Estimates for ideal, clean interfaces

1. Ni(001) coating on SiO2(001) (α-cristobalite structure): surrogate r2SCAN+rVV10 (remark: this method failed a lab check: a work of adhesion's change between two substrates) W_sep 2.14 J m⁻²
2. Im-3m Li(100) on I4/mmm K2UO4(001): surrogate r2SCAN+rVV10 (remark: this method failed a lab check: work of separation) W_sep 0.59 J m⁻²
3. cubic LaPt2(110) grown on orthorhombic Bi2S3(100): surrogate r2SCAN+rVV10 (remark: this method failed a lab check: work of separation) W_sep 1.53 J m⁻²
4. hexagonal Mo2GaC(0001) grown on cubic HoTl(111): surrogate r2SCAN+rVV10 W_sep 3.34 J m⁻²
5. cubic LaPd3(100) grown on tetragonal Mo2N(001): surrogate r2SCAN+rVV10 W_sep 3.46 J m⁻²
6. cubic TmTl(111) grown on rhombohedral B6As(01-12): surrogate r2SCAN+rVV10 (remark: this method failed a lab check: work of separation) W_sep 2.53 J m⁻²
7. hexagonal Nb4AlC3(0001) grown on orthorhombic Ru2Si(100): surrogate r2SCAN+rVV10 W_sep 5.22 J m⁻²
8. hexagonal Ru(10-11) grown on cubic C(111): surrogate r2SCAN+rVV10 (remark: this method failed a lab check: work of separation) W_sep 5.64 J m⁻²